Crystal	Functional	Remark	Result
junction between BiAlO₃ and lanthanum gallate on AgNbO₃(001)	an ML model of a dielectric-dependent hybrid+SOC	this method failed a lab check	electron barrier from the first layer into the second 2.11 eV
zirconium ditelluride–bismuth oxybromide monolayer interface	ML-r2SCAN+rVV10 with HSE06 band edges	this method failed a lab check	electron barrier 0.13 eV